Throughout this document, values are a machine-learned model's estimates of what the named functional would produce, not calculations or measurements. Some random noise has been added.

The ML-predicted r2SCAN result for the work of adhesion (energy per area to part the interface into relaxed surfaces, leaving the impurity where the energy is lower) of fluorite-type BaF2(110) coated with Nb(110), with 6.7 atoms of O per square nanometre at the boundary (remark: not checked against measurements) is about 0.5 J/m².
The relaxed separation work obtained with ML-predicted r2SCAN for the interface between Co(0001) and baddeleyite-type HfO2(111) containing O at 0.22 monolayer coverage (remark: not checked against measurements) is 1.1 J/m2.
For the Cu(001)/SnO(001) (litharge structure) boundary decorated with Si at a dose of 8.7e14 cm^-2 (remark: this method failed a lab check: a work of adhesion's change between two substrates), the relaxed separation energy per unit area expected from ML-predicted r2SCAN+rVV10 is 0.7 J/m².
If ML-predicted r2SCAN is used for a layer of Ir(001) on a substrate of Ga2O3(100) (β-gallia structure) with 8.5e14 Ti atoms per square centimetre sandwiched between them (remark: not checked against measurements), the resulting interfacial work of separation (both surfaces relaxed, impurity retained by the one that binds it more strongly) is 2.1 J/m².
With ML-predicted r2SCAN, the separation energy per unit area (after relaxation, impurity kept on the side that minimizes the energy) for the interface between Tl(0001) and delafossite-type PtCoO2(11-20) containing N at a dose of 8.1e14 cm^-2 (remark: not checked against measurements) is about 0.11 J/m².
The entry for the Pb(111)/Al-ended 211 MAX-type Ti2AlC(0001) boundary decorated with S at a dose of 2.8e14 cm^-2 (remark: this method has passed no lab check, and failed one on pairs that react) records the ML-predicted r2SCAN+rVV10 work of separation (relaxed, with the impurity staying on whichever surface gives the lower energy) as 0.7 J/m².
With exchange and correlation described by ML-predicted r2SCAN, the relaxed work of separation (cost per unit area of detaching the film, with the impurity on the more favourable face) for Al-ended Ti2AlC(0001) (211 MAX structure) covered first with an amount of B equivalent to 0.27 ML and then with TiN(001) (remark: not checked against measurements) is 1.2 J/m².
For quartz-type SiO2(0001) covered first with 8.5 O atoms per square nanometre and then with W(110) (remark: this method failed a lab check: a work of adhesion's change between two substrates), we find the ML-predicted r2SCAN+rVV10 interfacial work of separation (both surfaces relaxed, impurity retained by the one that binds it more strongly) to be 0.5 J/m².
For Sn(100) on MoSi-ended A15-type Mo3Si(001) with 1.30 ML of Cl trapped beneath the film (remark: not checked against measurements), the relaxed separation work at the ML-predicted r2SCAN level of theory is 1.07 J/m2.
The ML-predicted r2SCAN+rVV10 result for the relaxed separation work (lower of the values for leaving the impurity on the film or on the substrate) of Os(0001)/W-ended tungsten carbide-type WC(0001) with 0.62 ML of O between film and substrate (remark: this method has passed no lab check, and failed one on pairs that react) is 1.5 J/m2.
The value we adopt for the ML-predicted r2SCAN separation energy per unit area (after relaxation, impurity kept on the side that minimizes the energy) of the W(110)/α-cristobalite-type SiO2(111) junction incorporating 7.6 atoms/nm² of C (remark: not checked against measurements) is 0.7 J/m².
For the relaxed film-substrate work of separation for SrF2(111) (fluorite structure) coated with Au(111), with 6.0 atoms of H per square nanometre at the boundary (remark: this method failed a lab check: a work of adhesion's change between two substrates), the ML-predicted r2SCAN+rVV10 value is about 0.25 J/m².
The entry for the interface between TiN(001) and polar orthorhombic hafnia-type ZrO2(100) containing Cl impurities at 3.1e14 cm⁻² (remark: this method failed a lab check: a work of adhesion's change between two substrates) records the ML-predicted r2SCAN+rVV10 work of adhesion (energy per area to part the interface into relaxed surfaces, leaving the impurity where the energy is lower) as 0.6 J/m².
Applied to Pd2Si(11-21) (Fe2P structure) covered first with 7.5 atoms of Cl per square nanometre and then with TiN(001) (remark: this method has passed no lab check, and failed one on pairs that react), ML-predicted r2SCAN+rVV10 gives the work of adhesion (energy per area to part the interface into relaxed surfaces, leaving the impurity where the energy is lower) as 1.0 J/m².
